Estimates, from a fitted model

# ML-estimated elastic modulus [GPa]; ML-estimated thermal conductivity [W/(m K)]; ML-estimated highest phonon frequency [cm⁻¹]
Ni0.4Pd0.6Sb2: 106 20.5 220
Ba0.92Ni4Sb9.9Sn2.1: 106 11.5 220
Y0.11Zr0.89O1.926 [Fm-3m]: 224 2.65 740
Cr2Mo [Fd-3m]: 264 43.0 360
Ba0.92Ni4Sb10.65Sn1.35: 108 10.1 220
BaSrGd2MgGe3: 76 1.26 230
Cr0.95V0.05C: 376 18.0 720
PtFe4In5 [Pm-3m]: 104 9.2 210
Hf0.47Nb0.53B2: 554 97 820
NbSr2B3: 119 14.1 700
Ti0.95Fe0.05CoSb: 190 17.0 270
Ta0.16V0.84C: 471 25.5 740
GdB2Br2: 59 6.3 890
Y3Ba10H11O17: 70 1.23 2200
ordered MgTe0.2S0.8: 52 4.34 380
Ga2Ge2O7: 152 7.9 990
Sc0.6Yb1.4Si2O7 [C2/m]: 197 4.00 1100
In3V2Ti2N: 177 3.68 510
Fe2ZnZrSb2: 125 4.35 260
ZrMn2O4: 151 3.28 670
Zr0.351Ta0.11Nb0.299V0.24Si: 279 11.0 440
TaNbB0.2Cr1.8O8: 273 2.98 940
SrSm2In2O7: 171 2.12 660
Sn0.5Pb0.5: 37.3 29.9 87
Sc2Si1.3Ge0.7O7 [C2/m]: 222 5.7 1100
TiHf4KP4: 166 16.2 400
Ta0.39Mn2.61: 214 10.3 320
InBMo: 240 27.3 650
Nb8.9Co4.1: 182 14.7 300
NiBi2: 56 17.7 180
Nb0.71Mo0.29: 148 63 260
PtCoCr: 268 21.6 250